Surrogate-model predictions

According to surrogate r2SCAN meta-GGA, vanadium migration by the interstitial mechanism in SiC (P63mc) (4H, charge -1) has a migration barrier of 2.78 eV.
According to estimated HSE06 hybrid DFT, B on Hf's site next to a vacancy of Hf in monoclinic HfO2 (P21/c) has a binding energy (positive if they attract) (B_Hf(-1) + v_Hf(0) → B_Hf–v_Hf(-1)) of 1.05 eV.